ML-r²SCAN+U gives Co3(BO3)(PO4) (cobalt borate phosphate) [R-3c] a bulk modulus B of 133 GPa.